At the ML-r²SCAN level, YZrCu6 in Pmm2, No. 25 (remark: without LO-TO splitting) shows a maximum zone-center phonon frequency (no LO-TO splitting) of 246 cm^-1. At the ML-r²SCAN+U level, Sc2V2Ga2Te7O3 in P1, No. 1 (remark: without LO-TO splitting) shows a maximum zone-center phonon frequency (no LO-TO splitting) of 599 cm^-1. According to ML-r²SCAN, MoAlB4 in P6/mmm, No. 191 (remark: without LO-TO splitting) has a maximum zone-center phonon frequency (no LO-TO splitting) of 902 cm^-1. At the ML-r²SCAN+U level, Sr6Mn3RuO14 in Amm2 (remark: without LO-TO splitting) shows a maximum zone-center phonon frequency (no LO-TO splitting) of 730 cm^-1. At the ML-r²SCAN level, LiCrS2 in P-3m1, No. 164 (remark: without LO-TO splitting) shows a maximum zone-center phonon frequency (no LO-TO splitting) of 385 cm^-1. According to ML-r²SCAN, CoV3O8 in P1, No. 1 (remark: without LO-TO splitting) has a maximum zone-center phonon frequency (no LO-TO splitting) of 939 cm^-1. At the ML-r²SCAN level, Ba2SrSeO6 in R-3 (remark: without LO-TO splitting) shows a maximum zone-center phonon frequency (no LO-TO splitting) of 724 cm^-1. At the ML-r²SCAN level, MgLa3SiN5 in P21, No. 4 (remark: without LO-TO splitting) shows a maximum zone-center phonon frequency (no LO-TO splitting) of 825 cm^-1. According to ML-r²SCAN, Ba3Sr3Mn2N8 in P-42m, No. 111 (remark: without LO-TO splitting) has a maximum zone-center phonon frequency (no LO-TO splitting) of 867 cm^-1. At the ML-r²SCAN level, V3Fe in Pm-3n, No. 223 (remark: without LO-TO splitting) shows a maximum zone-center phonon frequency (no LO-TO splitting) of 346 cm^-1. According to ML-r²SCAN, BaMgMn2O6 in R3m, No. 160 (remark: without LO-TO splitting) has a maximum zone-center phonon frequency (no LO-TO splitting) of 708 cm^-1. According to ML-r²SCAN, Cs2Cu2ThS4 in C2/m (remark: without LO-TO splitting) has a maximum zone-center phonon frequency (no LO-TO splitting) of 316 cm^-1. According to ML-r²SCAN, TiAs2O7 in P-421c, No. 114 (remark: without LO-TO splitting) has a maximum zone-center phonon frequency (no LO-TO splitting) of 1011 cm^-1. At the ML-r²SCAN level, Cu2SnSeS2 in Imm2 (remark: without LO-TO splitting) shows a maximum zone-center phonon frequency (no LO-TO splitting) of 334 cm^-1. At the ML-r²SCAN+rVV10 level, C18H18Cu3N18Na2O6 in P-1, No. 2 (remark: without LO-TO splitting) shows a maximum zone-center phonon frequency (no LO-TO splitting) of 3521 cm^-1. According to ML-r²SCAN, K3GaBi2S3O3 in I-43m (remark: without LO-TO splitting) has a maximum zone-center phonon frequency (no LO-TO splitting) of 641 cm^-1. According to ML-r²SCAN+rVV10, β-HfNI (remark: without LO-TO splitting) has a maximum zone-center phonon frequency (no LO-TO splitting) of 615 cm^-1. At the ML-r²SCAN+rVV10 level, CrSb3S8 in R-3m (remark: without LO-TO splitting) shows a maximum zone-center phonon frequency (no LO-TO splitting) of 343 cm^-1. According to ML-r²SCAN, Li3Ga(BO3)2 in P-1, No. 2 (remark: without LO-TO splitting) has a maximum zone-center phonon frequency (no LO-TO splitting) of 1385 cm^-1. At the ML-r²SCAN level, Na5TbMo4O16 in Cmme (remark: without LO-TO splitting) shows a maximum zone-center phonon frequency (no LO-TO splitting) of 959 cm^-1. At the ML-r²SCAN level, CuWO3F2 in P21/m, No. 11 (remark: without LO-TO splitting) shows a maximum zone-center phonon frequency (no LO-TO splitting) of 1003 cm^-1. According to ML-r²SCAN, La2Ni5Cu12 in P4/mnc, No. 128 (remark: without LO-TO splitting) has a maximum zone-center phonon frequency (no LO-TO splitting) of 291 cm^-1. According to ML-r²SCAN, BaNa7Au11S10 in C2, No. 5 (remark: without LO-TO splitting) has a maximum zone-center phonon frequency (no LO-TO splitting) of 364 cm^-1. According to ML-r²SCAN, Zn6Cu16Ag3Ge2F in Imm2, No. 44 (remark: without LO-TO splitting) has a maximum zone-center phonon frequency (no LO-TO splitting) of 303 cm^-1.